Machine-learning estimates, not calculations

crystal  symmetry  case  functional  remark  result
HfO2  Pca21  complex of the Y-on-Hf substitution and the Be_Hf substitutional defect at nearest-neighbour separation  ML-predicted HSE06  -  Fermi-level-dependent binding energy at mid-gap -0.04 eV
BN  F-43m  Ta_B-Li_i pair  ML-estimated HSE06  -  fixed-charge binding energy for Ta_B(+2) + Li_i(+1) → Ta_B–Li_i(+3) -0.91 eV
hexagonal La2O3  P-3m1  I_O-Zn_La pair  surrogate HSE06  -  binding energy with the Fermi level at mid-gap 1.66 eV
wurtzite AlN  -  one Zr atom in place of a host Al atom and Cr at an interstitial site on neighbouring sites  estimated HSE06  shallow levels aren't counted  CBM-referenced depth of ε(0/-1) 0.63 eV
bromellite (BeO)  -  complex of substitutional niobium on the beryllium sublattice and a hydrogen interstitial  surrogate HSE06  shallow levels aren't counted  transition level above valence band (+4/+3) 1.93 eV
Hf0.5Zr0.5O2 in hafnia's polar orthorhombic form, with Hf and Zr in alternate (001) planes  -  Ca at a Zr site beside C in place of one O atom  ML-HSE06  -  fixed-charge binding energy for C_O(+1) + Ca_Zr(-2) → C_O–Ca_Zr(-1) 0.74 eV
bixbyite In2O3  -  Na substituting for In next to a P_In substitution  surrogate HSE06  shallow levels aren't counted  transition level for +1/0 relative to the VBM 0.61 eV
β-Si3N4  -  Lu_Si-Ti_Si pair  estimated HSE06  shallow levels aren't counted  charge transition level (-2/-3) below the conduction band minimum 0.05 eV